Predictions of a model fitted to DFT for materials that may not exist (not first-principles results):

Calculations on cubic Mg₃₁NiO₃₂ in Pm-3m, No. 221 with ML-DFT-r2SCAN yield a bulk modulus B0 of 168 GPa.
Calculations on V2O5 in P-4m2 with ML-DFT-r2SCAN yield a bulk modulus B0 of 56 GPa.
With ML-DFT-r2SCAN, we obtain for tetragonal GeHf₂O₂ in I4/mmm, No. 139 a bulk modulus B0 of 165 GPa.
With ML-DFT-r2SCAN, we obtain for SrNiCuSe2 in I-4m2 a bulk modulus B0 of 62 GPa.